Estimates, from a fitted model

ML-estimated bulk modulus [GPa]:
Zn0.91Fe0.09Se 62
BaZn0.3Mn0.7AsF 53
ZnN2 80
Cd3MgSe4 52
Be4Si2O9Rb2 80
GaMnTiN (space group No. 194) 160
Co12Yb2Si7 180
YbW6Se8 (space group R-3) 66